{"formula": "amorphous As45Ge9Se22Ti24", "xc": "ML-r²SCAN+rVV10", "remark": "a learned potential made the glass", "formation energy E_f [eV/atom]": -0.43}
{"formula": "amorphous La–Pb–Si–O (27.7 at.% La, 10.4 at.% Pb, 3.3 at.% Si and 58.6 at.% O)", "xc": "ML-r²SCAN with HSE06's shift", "remark": "a learned potential made the glass; this method failed a lab check", "estimated optical band gap (Tauc) [eV]": 3.18}
{"formula": "amorphous diphosphorus pentoxide", "xc": "ML-r²SCAN with HSE06's shift", "remark": "a learned potential made the glass; this method failed a lab check", "estimated optical band gap (Tauc) [eV]": 7.15}
{"formula": "amorphous Hf–Mg–O–N (24.2 at.% Hf, 17.5 at.% Mg, 43.1 at.% O and 15.2 at.% N)", "xc": "ML-r²SCAN+rVV10", "remark": "a learned potential made the glass", "density ρ [g/cm3]": 7.58}